Surrogate-model predictions

a film of Pd(100) [Fm-3m] on ZnSe(110) [F-43m] was studied in ML-estimated r2SCAN+rVV10 (remark: this method failed a lab check: work of separation), where its work per unit area to separate the interface into two free surfaces equals 1.88 J/m2.
a film of NaCl(110) [Fm-3m] on ZnS(110) [F-43m] was studied in ML-estimated r2SCAN+rVV10, where its work per unit area to separate the interface into two free surfaces equals 0.74 J/m2.
a film of ZrSe3(001) [P2_1/m] on SrSb2O6(11-20) [P-31m] was studied in ML-estimated r2SCAN+rVV10, where its work per unit area to separate the interface into two free surfaces equals 0.3 J/m2.
a film of Ca2PI(0001) [R-3m] on PbTiO3(100) [P4mm] was studied in ML-estimated r2SCAN+rVV10, where its work per unit area to separate the interface into two free surfaces equals 0.29 J/m2.